These calculated values have been blurred a little, so none is exact

| crystal | space group | case | functional | remark | result |
|---|---|---|---|---|---|
| WSe2 | - | Si on interstitial sites [+2], bulk 2H | approximate r2SCAN | - | rate-limiting migration barrier (within the (0 0 1) plane) 1.17 eV |
| sapphire (Al2O3) | - | C at an Al site next to substitutional Ti on the Al sublattice | approximate HSE06 | C_Al–Ti_Al(0) has rearranged away from the named sites; C_Al–Ti_Al(-1) has rearranged away from the named sites | location of ε(0/-1) above the valence band edge 5.15 eV |
| monoclinic ZrO2 | P21/c | Nb on the Zr sublattice in the first coordination shell of Ca on the Zr sublattice | approximate HSE06 | - | reaction energy gain for Ca_Zr(-2) + Nb_Zr(0) → Ca_Zr–Nb_Zr(-2) -0.12 eV |
| wurtzite ZnO | - | Ag_Zn-Na_Zn pair | approximate HSE06 | a level of Na_Zn may be missing | reaction energy gain for Ag_Zn(0) + Na_Zn(-1) → Ag_Zn–Na_Zn(-1) 0.36 eV |
| HfZrO4 | Pc | complex of a tantalum atom occupying a hafnium site and yttrium at a hafnium site, an ordered alloy | approximate HSE06 | - | complex binding energy for total charge 0 0.33 eV |
| wurtzite GaN | - | C on Ga's site next to interstitial N | approximate HSE06 | - | binding energy (positive if they attract) (between neutral defects) 4.32 eV |
| Si3N4 | P63/m | S_N + V_N complex in charge state +2, β-phase | approximate r2SCAN | - | rate-limiting migration barrier (in all three dimensions) 5.42 eV |
| α-quartz SiO2 | - | Al on the Si site | approximate HSE06 | - | 0/-1 level, VBM-referenced 1.39 eV |
| wurtzite AlN | - | Li on Al's site next to Mg on Al's site | approximate HSE06 | - | association energy for Li_Al(0) + Mg_Al(-1) → Li_Al–Mg_Al(-1) 0.29 eV |
| NiSi2 | - | mobile interstitial B, fluorite-type | approximate r2SCAN | - | migration enthalpy (at least along [1 0 0]) 0.19 eV |
| beta-Ga2O3 | - | Al atom occupying a Ga site paired with an extra, interstitial O atom | approximate HSE06 | - | defect-pair binding energy for Al_Ga(0) + O_i(-2) → Al_Ga–O_i(-2) 0.37 eV |
| cubic Sc2O3 | - | aluminum atom occupying a scandium site next to a vacant scandium site | approximate HSE06 | - | ε(0/-3) − E_V 1.59 eV |
| C-type Y2O3 | - | N_O substitutional defect in the first coordination shell of the F-on-O substitution | approximate HSE06 | - | ε(0/-2) referenced to the valence band edge 4.79 eV |
| zinc-blende GaAs | - | one As atom in place of a host Ga atom in the first coordination shell of O substituting for As | approximate HSE06 | the host may rearrange around O_As(-1) | binding energy (positive if they attract) (As_Ga(0) + O_As(-1) → As_Ga–O_As(-1)) 2.05 eV |
| 4H-SiC | P63mc | one P atom in place of a host C atom adjacent to the Sc-on-Si substitution | approximate HSE06 | - | binding energy (positive if they attract) (between neutral defects) 3.1 eV |
| tetragonal rutile SnO2 | - | Nb_Sn-Zn_Sn pair | approximate HSE06 | - | energy of the 0/-1 transition above the valence band top 0.88 eV |